{"compound": "ditungsten carbide (010) [Pbcn] on a silicon carbide (110) [F-43m] substrate", "method": "ML-r2SCAN+rVV10 with HSE06 band edges", "remark": "this method failed a lab check", "Schottky barrier Φn [eV]": 0.6}